Learned estimates of DFT results for materials that may not exist (not calculations):

ML-r2SCAN+rVV10 predicts that Zr5In2Sb6 (Pbam, #55) has an elastic constant C33 of 168 GPa. ML-DFT-r2SCAN predicts that Ca4Zn3Si (Pmm2, #25) has an elastic constant C33 of 59 GPa. ML-r2SCAN+rVV10 gives Ba2AsF (R-3m, #166) an elastic constant C33 of 54 GPa. ML-DFT-r2SCAN predicts that ErPdAs (P63/mmc, #194) has an elastic constant C33 of 124 GPa.